Predictions of a model fitted to DFT for possibly hypothetical materials.

We ran ML-r²SCAN on AlMg<sub>2</sub>Ni<sub>3</sub> in P-3m1 and found that its bulk modulus is 126 GPa. When Zr6CoNi in I4/mmm is calculated with ML-r²SCAN, the bulk modulus is 109 GPa.